Machine-learning estimates, not calculations

compound  case  functional  pair binding energy (positive if bound) for (As$_{\mathrm{Hf}}$-Sn$_{\mathrm{Hf}}$)′′′′′ formed from As$_{\mathrm{Hf}}$′′′ + Sn$_{\mathrm{Hf}}$′′ [eV]
monoclinic hafnium oxide  As$_{\mathrm{Hf}}$–Sn$_{\mathrm{Hf}}$ complex  ML-predicted HSE06  -0.66